Estimated by a model fitted to DFT

| crystal | method | remark | result |
|---|---|---|---|
| Be(0001) on a Te(10-10) substrate | surrogate r²SCAN+rVV10 | this method failed a lab check: work of separation | work of separation per unit area 0.65 J/m² |
| LiC(112) on a hexagonal MoTe2(0001) substrate | surrogate r²SCAN+rVV10 | - | work of separation per unit area 0.33 J/m² |
| trigonal La2O3(0001) on an AgAlSe2(101) substrate | surrogate r²SCAN+rVV10 | - | work of separation per unit area 1.15 J/m² |
| P-3m1 TiSe2(0001) on F-43m CdS(100) | surrogate r²SCAN+rVV10 | this method failed a lab check: work of separation | work of separation per unit area 0.33 J/m² |
| Os(0001)/CaTiO3(001) (orthorhombic perovskite type) interface | surrogate r²SCAN+rVV10 | this method failed a lab check: a work of adhesion's change between two substrates | interface separation energy 1.51 J/m² |
| Ibam Ba2ZnBi2(110) on I4/mcm TlInSe2(100) | surrogate r²SCAN+rVV10 | - | work of separation per unit area 0.61 J/m² |
| ScAl3(100) on a PbS(100) substrate | surrogate r²SCAN+rVV10 | this method failed a lab check: work of separation | work of separation per unit area 1.67 J/m² |
| Zr3Al3C5(0001) on a Li3As(0001) substrate | surrogate r²SCAN+rVV10 | this method failed a lab check: work of separation | work of separation per unit area 1.02 J/m² |
| Cmcm ScGe2(010) on Pnma Co2Si(001) | surrogate r²SCAN+rVV10 | - | work of separation per unit area 3.73 J/m² |
| FeRh(110) on a TiAl3(001) substrate | surrogate r²SCAN+rVV10 | - | work of separation per unit area 3.69 J/m² |
| Pt5Se4(001) on an ErMg(110) substrate | surrogate r²SCAN+rVV10 | - | work of separation per unit area 3.1 J/m² |
| In(001) on a BaSnO3(100) substrate | surrogate r²SCAN+rVV10 | this method failed a lab check: work of separation | work of separation per unit area 1.33 J/m² |
| Ti5Al2C3(0001) on a Pt(111) substrate | surrogate r²SCAN+rVV10 | - | work of separation per unit area 6 J/m² |
| La(111) on C(111) (diamond structure) | surrogate r²SCAN+rVV10 | this method failed its lab check | interface separation energy 1.81 J/m² |
| P6222 NbSi2(10-11) on Im-3m Mo(110) | surrogate r²SCAN+rVV10 | - | work of separation per unit area 4.33 J/m² |
| TiAl(101)/NbN(001) (rock salt type) interface | surrogate r²SCAN+rVV10 | this method has passed no lab check, and failed one on pairs that react | interface separation energy 2.38 J/m² |